Estimates from a network trained on simulations for possibly hypothetical materials

| Compound | Space group | Theory | Conduction-band effective mass along c [mₑ] |
|---|---|---|---|
| Ra<sub>3</sub>In<sub>2</sub>O<sub>5</sub>Cl<sub>2</sub> | I4/mmm | ML-r²SCAN | 0.60 |
| SrV<sub>2</sub>F<sub>11</sub> | I4/mcm | ML-r²SCAN | 13.7 |
| MgHfS<sub>3</sub> | Pnma | ML-r²SCAN | 1.68 |
| Cs<sub>6</sub>OsO<sub>6</sub> | R-3 | ML-r²SCAN | 5.2 |
| UH3F6 | R3m | ML-r²SCAN | 15.9 |
| ordered K<sub>1.5</sub>Rb<sub>1.5</sub>AlInP<sub>3</sub> | P2<sub>1</sub>/m | ML-r2SCAN+rVV10 | 0.34 |
| Ni<sub>5</sub>(TeO<sub>3</sub>)<sub>4</sub>Br<sub>2</sub> | C2/c | ML-r2SCAN+U | 7.2 |
| CdV<sub>2</sub>I<sub>6</sub> | C2/m | ML-r2SCAN+U+rVV10 | 1.52 |
| Cs6HgF8 | R-3 | ML-r²SCAN | 0.89 |
| KLiZrS<sub>3</sub> | Cmcm | ML-r2SCAN+rVV10 | 0.68 |
| FrNaSe | P4/nmm | ML-r2SCAN+rVV10 | 0.239 |
| KZr<sub>3</sub>V<sub>7</sub>S<sub>2</sub>O<sub>26</sub> | P2<sub>1</sub> | ML-r2SCAN+U | 10.5 |